# Predictions of a model fitted to DFT for real and hypothetical materials (not calculations)

[ML-r²SCAN] SrMg8Cd3S12 in P1: formation energy = -1.47 eV per atom
[ML-r²SCAN] non-crystalline Hf0.61Ge0.3Ca0.09O1.91 (remark: a learned potential made the glass): static dielectric constant = 14.5
[ML-r²SCAN] Y2TeSe2 in Pnma, no. 62, at 300 K: isotopically pure lattice thermal conductivity = 1.81 W/(m K)
[ML-r²SCAN] Ta5C4 in Pnma: mean linear thermal expansion at 300 K = 5.0 ppm/K
[ML-HSE] K2TlBi3Cl3F9 in R3m, no. 160: predicted band gap = 4.54 eV
[ML-r²SCAN] CaRhSn5 in P1, no. 1: bulk modulus = 58 GPa
[ML-r²SCAN] Ba3SrCa4Cd8Cl32 in P4mm: predicted band gap = 3.71 eV
[an ML model of a dielectric-dependent hybrid with spin–orbit coupling] Sr0.5Ca0.5SnO3/potassium tantalate interface, coherently strained to (001)-oriented Ba0.5Ca0.5SnO3 (remark: this method failed a lab check): electron barrier from the first layer into the second = -0.20 eV
[ML-r²SCAN] Gd2O2Se in I4/mmm, (103) surface: surface energy = 0.84 J/m²
[ML-r²SCAN] AlPtZnGa in R3m, no. 160: shear modulus = 40.8 GPa
[ML-r2SCAN+rVV10] non-crystalline GaZrSiOxNy (Ga:Zr:Si = 39:32:29, O:N = 85:15) (remark: a learned potential made the glass): Young's modulus = 112 GPa
[ML-r2SCAN+rVV10] lead(111)–lanthanum indate (100) interface (remark: this method failed a lab check): work of separation = 0.70 J/m²
[ML-r²SCAN] Ga8Nb7PO32 in Cm, no. 8: hole mass = 5.8 m_e
[ML-r²SCAN] Be2GeO4 in I-4, no. 82, (112) surface plane: surface energy = 1.55 J/m²
[ML-r²SCAN] crystalline Pt3CrN4 on top of amorphous zirconia, with 4.5 interfacial O atoms per nm² (remark: a learned potential made the glass; this method failed a lab check): effective work function = 5.08 eV
[ML-r²SCAN] interface between Sc3Si5 and germanium(001): interface energy = 0.41 J/m²
[ML-r²SCAN] Na3Ti6O14 in Pm, no. 6: mean electron effective mass = 10.7 electron masses
[ML-r²SCAN] crystalline Ta3V on amorphous HfO2 (remark: a learned potential made the glass; this method failed a lab check): effective work function = 3.80 eV
[ML-r2SCAN+rVV10] cubic TiW(110) [bcc (110)]/hexagonal NbAu2(10-10) (remark: this method failed a lab check): work of separation = 5.01 J/m²
[ML-r²SCAN] non-crystalline SiTiOxNy (Si:Ti = 59:41, O:N = 72:28) (remark: a learned potential made the glass): formation energy = -2.35 eV/atom
[ML-r2SCAN+rVV10] TlGaTe4 in P4/nbm, no. 125, (310) surface plane: ionization potential = 4.87 eV
[ML-r²SCAN] Be2GeSiAs4 in I-4, no. 82: mean lattice thermal conductivity with one isotope of each element at 300 K by the Boltzmann equation in r2SCAN = 67 W/(m K)
[ML-r²SCAN] KLi6Ni2N3 in P-3m1, no. 164: shear modulus = 26.7 GPa
[an ML model of the study of a defect (r2SCAN, against HSE06's band edges)] Ag2Ga2Se3S in C2, no. 5, Ni_Se (remark: further charges may be stable): defect's formation energy in mid-gap, under the growth that favours it = 1.86 eV
[ML-r2SCAN+rVV10] Sr3InAs3 in Cmce, no. 64, temperature: 300: mean lattice thermal conductivity with one isotope of each element at 300 K by the Boltzmann equation in r2SCAN = 1.44 W/(m K)
[ML-HSE06 with spin–orbit coupling] Ge/AlAs0.375P0.625 on AlAs(110) (remark: this method failed a lab check): electron barrier from the first layer into the second = -0.15 eV
[ML-r2SCAN+rVV10] C15H12N2O6 in P-1, no. 2: hole mass = 9.7 m_e
[ML-r2SCAN+rVV10] YAlN2 in P1, no. 1, (1-21) surface plane: ionization potential = 3.61 eV
[ML-r2SCAN+rVV10] lanthanum(111)–corundum-structured alumina(0001) interface (remark: this method failed a lab check): work of separation = 1.72 J/m²
[ML-r2SCAN+rVV10 with HSE06 band edges] ruthenium dioxide (110)/gallium selenide monolayer junction (remark: this method failed a lab check): electron barrier = 2.09 eV
[ML-r²SCAN] Nb2Te4O13 in P-1 (remark: without LO-TO splitting): highest zone-center phonon frequency = 917 cm⁻¹
[ML-r²SCAN] BaTiNiP2 in I-4m2: formation energy = -1.15 eV per atom